Estimated by a model fitted to DFT

Task: estimate the surrogate r2SCAN+rVV10 result for Im-3m V(111) on Fm-3m TaN(100).
Answer: work of separation 4.48 J/m²

Task: estimate the surrogate r2SCAN+rVV10 result for the Fm-3m scandium antimonide (100)/P6/mmm YGa2(0001) interface.
Answer: work of separation 1.81 J/m²

Q: What does surrogate r2SCAN+rVV10 give for the Fm-3m palladium(111)/Fd-3m germanium(100) interface (remark: this method failed a lab check: work of separation)?
A: The work of separation is 3.16 J/m².

Task: estimate the surrogate r2SCAN+rVV10 result for the Im-3m tantalum(110)/R3m nickel(II) sulfide (02-21) interface.
Answer: work of separation 4.3 J/m²